Approximate values from a learned model for possibly hypothetical materials (not simulated directly)

formula; method; remark; predicted optical band gap E_g from the Tauc plot [eV]
amorphous silicon-antimony-tellurium (3 at.% Si, 54 at.% Sb and 43 at.% Te); ML-r2SCAN with HSE06's shift; "a learned potential made the glass; this method failed a lab check"; 0.48
a-Si–Ca–B–O (24 at.% Si, 8.9 at.% Ca, 4.1 at.% B and 63 at.% O); ML-r2SCAN with HSE06's shift; "a learned potential made the glass; this method failed a lab check"; 6.80
amorphous Ti61Ir39 oxide; ML-r2SCAN with HSE06's shift; "a learned potential made the glass; this method failed a lab check"; 3.63
a-Si–P–O–N (20.9 at.% Si, 14 at.% P, 41.7 at.% O and 23.4 at.% N); ML-r2SCAN with HSE06's shift; "a learned potential made the glass; this method failed a lab check"; 5.55